* (010)-oriented Zr3Ga7 surface (#12): ML-RPBE hydrogen adsorption energy calculated with the RPBE functional -0.15 eV